Surrogate-model predictions

| Crystal | Theory | Remark | Result |
|---|---|---|---|
| orthorhombic Mo2C(010) deposited on orthorhombic NdBO3(101) | surrogate r2SCAN+rVV10 | this method failed a lab check: work of separation | work of separation (WoS) 1.68 J m⁻² |
| KCl(110)–Ca(001) interface | surrogate r2SCAN+rVV10 | this method failed a lab check: a work of adhesion's change between two substrates | interfacial cleavage energy 0.48 J m⁻² |
| Ti-terminated Ti5Si3(10−11)–Li(110) interface | surrogate r2SCAN+rVV10 | this method has passed no lab check, and failed one on pairs that react | interfacial cleavage energy 1.88 J m⁻² |
| orthorhombic CaTi2O4(001) deposited on hexagonal Be(10-11) | surrogate r2SCAN+rVV10 | - | work of separation (WoS) 1.8 J m⁻² |
| Pnma Ir2Si(100) on I41/amd In2S3(001) | surrogate r2SCAN+rVV10 | this method failed a lab check: work of separation | work of separation (WoS) 1.9 J m⁻² |
| hexagonal Hf5Si3(10-10) deposited on TiSi2(021) (Cmcm) | surrogate r2SCAN+rVV10 | - | work of separation (WoS) 3.72 J m⁻² |
| tetragonal LaOF(100) deposited on 3R-CuCrO2(1-102) | surrogate r2SCAN+rVV10 | - | work of separation (WoS) 1.04 J m⁻² |
| tetragonal Hf2Si(101) deposited on hexagonal NiSb(10-10) | surrogate r2SCAN+rVV10 | - | work of separation (WoS) 2.81 J m⁻² |